Ir(001) in contact with K-ended cubic perovskite-structured KMgF₃(001)
functional: ML-r2SCAN+rVV10 with HSE06 band edges
electron barrier: 6.18 eV

TiN(001) in contact with Sn-ended orthorhombic perovskite-structured CaSnO₃(010)
functional: ML-r2SCAN+rVV10 with HSE06 band edges
electron barrier: 0.48 eV

La(111) in contact with β-NaFeO2-structured LiGaO₂(100)
functional: ML-r2SCAN+rVV10 with HSE06 band edges
electron barrier: 0.69 eV

Au(001) on KMgF3(110) (cubic perovskite structure)
functional: ML-r2SCAN+rVV10 with HSE06 band edges
electron barrier: 4.15 eV

Rh(001) in contact with scheelite-structured LiYF₄(112)
functional: ML-r2SCAN+rVV10 with HSE06 band edges
electron barrier: 4.52 eV

CoAl(110) in contact with wurtzite-structured GaN(10−10)
functional: ML-r2SCAN+rVV10 with HSE06 band edges
electron barrier: 1.34 eV

NiAl(110) on KCl(001) (rock salt structure)
functional: ML-r2SCAN+rVV10 with HSE06 band edges
electron barrier: 3.65 eV

CuPd(110) in contact with antifluorite-structured Li₂O(110)
functional: ML-r2SCAN+rVV10 with HSE06 band edges
electron barrier: 3.97 eV

Ag(001) in contact with lithium niobate-structured LiTaO₃(11−20)
functional: ML-r2SCAN+rVV10 with HSE06 band edges
electron barrier: 1.14 eV

Ni(111) in contact with orthorhombic perovskite-structured CaZrO₃(001)
functional: ML-r2SCAN+rVV10 with HSE06 band edges
electron barrier: 1.94 eV

Zn(0001) on BaO(110) (rock salt structure)
functional: ML-r2SCAN+rVV10 with HSE06 band edges
electron barrier: 0.63 eV

Ni(111) in contact with scheelite-structured PbWO₄(001)
functional: ML-r2SCAN+rVV10 with HSE06 band edges
electron barrier: 1.59 eV

Ru(0001) in contact with K-ended cubic perovskite-structured KMgF₃(001)
functional: ML-r2SCAN+rVV10 with HSE06 band edges
electron barrier: 5.79 eV

In(101) in contact with delafossite-structured CuAlO₂(01−12)
functional: ML-r2SCAN+rVV10 with HSE06 band edges
electron barrier: 1.35 eV

Bi(0001) in contact with fluorite-structured CdF₂(111)
functional: ML-r2SCAN+rVV10 with HSE06 band edges
electron barrier: 0.45 eV

Tl(0001) on HfSiO4(100) (zircon structure)
functional: ML-r2SCAN+rVV10 with HSE06 band edges
electron barrier: 2.10 eV